Estimates, from a fitted model

Columns: ML-estimated band gap [eV]; ML-estimated volume per atom [Å³]; ML-estimated energy of formation [eV per atom]
Cu$_{1.4}$Sn$_{0.6}$WO$_{5}$ = 1.8 12.05 -1.68
CuIn0.07Al0.93Se2 = 2.5 21.8 -0.77
Cs2AgBiBr5.85I0.15 = 2.2 36.4 -1.25
Zr$_{0.25}$Pt$_{0.75}$W$_{2}$O$_{8}$ (space group P2$_{1}$3, no. 198) = 2.4 15.31 -1.94
Ag$_{0.8474}$Cu$_{0.0446}$Al$_{5.503}$Se$_{7.605}$ = 2.8 24.4 -0.98
PbO$_{3}$Y (space group P6$_{3}$cm, no. 185) = 2.2 15.42 -2.57
CdF$_{1.2}$Br$_{0.8}$ = 4.9 18.91 -1.87
Ga$_{1.1}$Mn$_{1.9}$O$_{4}$ = 2.3 10.97 -2.14
Na$_{2}$InGaTe$_{4}$ = 1.4 30.1 -0.70
K$_{8}$Te$_{3}$SeCl$_{24}$ = 2.4 28.3 -1.33
AsCu$_{6}$S$_{5}$Cl = 1.5 17.62 -0.30
K6Mn2Pd3Br16 = 1.7 30.1 -1.32
AlCs$_3$Cl$_3$N = 3.8 31.8 -1.77
Ga$_{4}$As$_{3}$ = 1.0 21.9 -0.34
Zn$_{0.22}$Be$_{2.78}$P$_{2}$ = 1.6 13.20 -0.47
CoGe2WS6 = 1.5 19.54 -0.55
EuTlSbSe$_{4}$ = 0.8 28.4 -0.86
La$_{2.55}$Mg$_{0.45}$Te$_{4}$ = 1.2 32.2 -1.74
BCuTeO = 1.9 16.80 -0.87
MoO$_{2.6}$F$_{0.4}$ = 2.8 13.23 -2.04
La$_{0.99}$Tb$_{0.01}$Br$_{3}$ = 5.4 30.9 -2.36
Zn$_{2.7}$Ba$_{0.3}$O$_{2}$ = 2.2 13.48 -1.51
Lu$_{0.58}$Ho$_{0.42}$PO$_{4}$ = 8.3 11.79 -3.38
Cu1.86Ni0.06O0.99N0.09 = 2.4 12.89 -0.54
Li$_{2}$CdZrO$_{4}$ (space group Pmn2$_{1}$, no. 31) = 4.4 11.27 -2.59
Er(AlS$_{2}$)$_{3}$ = 3.1 20.8 -1.59
LiH$_{2}$(IO$_{3}$)$_{3}$ (space group P1, no. 1) = 4.1 12.99 -0.72
Li3Bi0.75P0.25 = 0.78 17.94 -0.63
BiSe0.95S0.05Br = 1.6 28.8 -0.53
RbNb$_{2.7}$Ti$_{0.3}$Te$_{2}$O$_{12}$ = 3.4 15.01 -2.24
Sr$_{2}$Zn$_{0.4}$Mn$_{0.6}$O$_{2}$Cl$_{2}$ (space group I4/mmm, no. 139) = 3.9 18.46 -2.75
InAs0.07Sb0.93 (space group F-43m) = 0.17 33.7 -0.15